# Machine-learning estimates for possibly hypothetical materials (not simulated directly)

When Au1 C4 Ge2 Hg1 Ta8 in P2/m, No. 10 is calculated with ML-r²SCAN, the states at Fermi level with spin-orbit coupling is 0.369 per eV per atom.

We ran ML-r²SCAN on Ac1 F4 Ga1 S1 in P-1, No. 2 and found that its Debye temperature is 297 K.

We ran ML-r²SCAN on Au12 Ir3 Mg2 Pt3 Zr6 in Fm-3m, No. 225 and found that its log moment slope with log volume is 3.60.

We ran ML-r²SCAN+rVV10 on C10H13NO in P2_1, No. 4 and found that its hole density of states mass is 9.2 m_e.

We ran ML-r²SCAN+U on Ac2 Co1 O6 in C2/c, No. 15 (at T = 300 K) and found that its lattice thermal conductivity is 2.67 W/(m K).

We ran ML-r²SCAN on Na1 P2 S6 V1 in Fdd2, No. 43 and found that its Poisson ratio is 0.280.

We ran ML-r²SCAN on Li1 N2 O2 P1 Ra2 in Cmc2_1, No. 36 and found that its largest shear d is 8.5 pC/N.

We ran ML-r²SCAN shifted to the HSE06 gap on La1 Se3 Y1 in Cmcm, No. 63 and found that its onset of direct absorption at 1 per μm is 1.99 eV.

When Mg12Fe6Sn in Im-3 is calculated with ML-r²SCAN, the spin polarisation of current is 56 %.

We ran ML-r²SCAN on Al3 H15 Mg2 Ra1 in P4/mmm, No. 123 and found that its cohesive energy is 2.63 eV/atom.

We ran ML-r²SCAN+rVV10 on Sr2CaUSe6 in P21/c and found that its electron density of states mass is 18.8 m_e.

When Ag2 Ca1 S2 in Ccce, No. 68 (at T = 300 K) is calculated with ML-r²SCAN+rVV10, the four phonon percent of heat carrying phonons scattering is 25.3.